ML estimates for materials that may not exist (not first-principles results):

formula	method	remark	work of separation with slabs frozen at the interface geometry [J/m2]
La3Re/Al2O3	ML-r²SCAN	a learned potential made the glass	2.80
W3In on amorphous Al2O3	ML-r²SCAN	a learned potential made the glass	0.77
CaTi on amorphous HfO2	ML-r²SCAN	a learned potential made the glass	3.20
Ca3Pt on amorphous ZrO2	ML-r²SCAN	a learned potential made the glass	2.91
crystalline HfMoC2 on amorphous ZrO2 with 2 O/nm² between them	ML-r²SCAN	a learned potential made the glass	4.08
IrV/ZrO2, with 4.5 O/nm² at the interface	ML-r²SCAN	a learned potential made the glass	3.65
Ta3Re/HfSiO4	ML-r²SCAN	a learned potential made the glass	2.29
Ti3Mo/ZrO2, with 7 O/nm² at the interface	ML-r²SCAN	a learned potential made the glass	3.51
Re3Nb on amorphous HfSiO4 with 4.5 O/nm² between them	ML-r²SCAN	a learned potential made the glass	1.77
CaPt/ZrO2	ML-r²SCAN	a learned potential made the glass	2.47
Re3Lu on amorphous ZrO2	ML-r²SCAN	a learned potential made the glass	3.73
Hf3Pd on amorphous SiO2	ML-r²SCAN	a learned potential made the glass	2.84